# Neural-network predictions for possibly hypothetical materials (not first-principles results)

Crystal	Space group	System	Theory	Result
titanium silicide Ti₂Si₃	P3̄c1, #165	-	ML-r²SCAN	formation enthalpy -0.55 eV atom⁻¹
cobalt zinc germanide Co₂ZnGe₂	Pmma, #51	(013) facet	ML-r²SCAN	surface energy σ 1.47 J/m²